Learned estimates of DFT results for real and hypothetical materials (not first-principles results).

formula & symmetry & case & method & remark & result \\
\hline
orthorhombic La$_{2}$AgInS$_{5}$ & Cmc2$_{1}$ & - & ML-DFT (r2SCAN) & - & ε(0) 22.3 \\
monoclinic Hg$_{5}$Cd$_{12}$SnSe$_{6}$S$_{12}$ & Cm & - & ML-r²SCAN and r²SCAN+rVV10 & - & ε(0) 13.5 \\
VTc4Si3 & Pmmm & - & ML-DFT (r2SCAN) & - & heat of formation -0.51 eV atom⁻¹ \\
orthorhombic Pd$_{6}$Hg$_{2}$Sb & Cmmm & (010) facet & an ML model of the study of adsorption in HSE06+D4 (starting from r²SCAN's structures) & - & energy of adsorption of OH from the D4-corrected HSE06 hybrid functional 1.16 eV \\
tetragonal Rh$_{4}$Pt$_{2}$Au$_{3}$Bi & I4/mmm & (118) facet & ML-r²SCAN+rVV10 & - & surface formation energy 1.65 J m⁻² \\
monoclinic O$_{14}$H$_{16}$CdCl$_{4}$N$_{2}$ & P2$_{1}$/c & - & ML-r²SCAN+rVV10 & - & conduction-band effective mass 4.6 mₑ \\
a-Ti$_{69}$Si$_{21}$Mg$_{10}$ & - & - & ML-DFT (r2SCAN) & a learned potential made the glass; the modulus is about 15% above a fully relaxed glass's & Young's modulus E 118 GPa \\
Pnma GdScO3(001) on P63/mmc WSe2(0001) & - & - & ML-r²SCAN+rVV10 with HSE06 band edges & 4f levels left out & valence band offset ΔE$_{v}$ (positive if lower in the substrate) -1.29 eV \\